According to ML-r2SCAN+rVV10 with HSE06 band edges, the Ti2AlC(0001)/InGaAs2(100) [zincblende (110)] interface, coincidence cell 2 (remark: this method failed a lab check) has a Schottky barrier height for holes of 0.7 eV.
At the ML-r2SCAN+rVV10 with HSE06 band edges level, the TiIr3(100)/Cu3NbSe4(100) interface (remark: this method failed a lab check) shows a Schottky barrier height for holes of 1.3 eV.
At the ML-r2SCAN+rVV10 with HSE06 band edges level, the Ta5Si3(110)/MgO(100) interface, coincidence cell 2 (remark: this method failed a lab check) shows a Schottky barrier height for holes of 4.4 eV.
According to ML-r2SCAN+rVV10 with HSE06 band edges, P63/mmc Ti3AlC2(0001) on C2/c CaAl4O7(100) (remark: this method failed a lab check) has a Schottky barrier height for holes of 5.1 eV.
At the ML-r2SCAN+rVV10 with HSE06 band edges level, Fm-3m Co2MnSi(110) on F-43m TaRuSb(100) (remark: this method failed a lab check) shows a Schottky barrier height for holes of 0.7 eV.
According to ML-r2SCAN+rVV10 with HSE06 band edges, the Hf2S(10-10)/HfSe2(0001) interface (remark: this method failed a lab check) has a Schottky barrier height for holes of 0.8 eV.
At the ML-r2SCAN+rVV10 with HSE06 band edges level, the Mo3Ge(111)/GeS2(001) interface (remark: this method failed a lab check) shows a Schottky barrier height for holes of 1.8 eV.
At the ML-r2SCAN+rVV10 with HSE06 band edges level, the TiAlN2(001) [rock salt (100)]/InP(100) interface (remark: this method failed a lab check) shows a Schottky barrier height for holes of 1.2 eV.